{"compound": "La₃KIn₂Se₈", "space_group": "I-42d", "method": "ML-HSE", "predicted band-gap energy [eV]": 2.7}
{"compound": "Ba₆SrCa₂Al₆O₁₈", "space_group": "R-3m", "method": "ML-r²SCAN", "predicted band-gap energy [eV]": 4.7}
{"compound": "K8Mn3Ge8", "space_group": "I4/mmm", "system": "(103) surface", "method": "ML-RPBE", "RPBE ΔE_ads(*H) [eV]": 0.0}
{"compound": "NbAuB", "space_group": "Cmcm", "system": "B migration by the interstitial mechanism, path: the easiest", "method": "ML-r2SCAN on a learned potential's paths", "migration barrier Em [eV]": 1.4}